These calculated values have been blurred a little, so none is exact

With approximate DFT-HSE06, we obtain for the Sc-Si pair (ScHf–SiHf) in m-hafnium(IV) oxide (remark: the host may rearrange around Sc_Hf–Si_Hf(+1)) a binding energy (Sc_{Hf}⁰ + Si_{Hf}⁺¹ -> (Sc_{Hf}–Si_{Hf})⁺¹, positive = bound) of 0.46 eV.
Calculations on the O-vacancy pair (ON–VN) in wurtzite aluminium nitride with approximate DFT-HSE06 yield a binding energy (Fermi level at the conduction band minimum, positive = bound) of 1.39 eV.